Learned estimates of DFT results for known or invented materials (not first-principles results)

When the junction between SrHfO3 and NaNb0.75Ta0.25O3 on K0.5Ag0.5SbO3(001) is calculated with an ML model of a dielectric-dependent hybrid+SOC (remark: this method failed a lab check), the hole barrier from SrHfO3 into NaTa0.25Nb0.75O3 is -0.4 eV. We ran an ML model of a dielectric-dependent hybrid+SOC on the junction between BaSn0.5Zr0.5O3 and Pb0.5Ba0.5SnO3 on LaInO3(001) (remark: this method failed a lab check) and found that its hole barrier from BaZr0.5Sn0.5O3 into Ba0.5Pb0.5SnO3 is -0.4 eV. When the junction between LaScO3 and SrHf0.75Zr0.25O3 on Ba0.5Pb0.5Zr0.5Ge0.5O3(001) is calculated with an ML model of a dielectric-dependent hybrid+SOC (remark: this method failed a lab check), the hole barrier from LaScO3 into SrZr0.25Hf0.75O3 is 0.5 eV. We ran an ML model of a dielectric-dependent hybrid+SOC on the junction between La0.5Bi0.5Al0.25Sc0.75O3 and SrTiO3 on SrTiO3(001) (remark: this method failed a lab check) and found that its hole barrier from La0.5Bi0.5Al0.25Sc0.75O3 into SrTiO3 is 0.7 eV.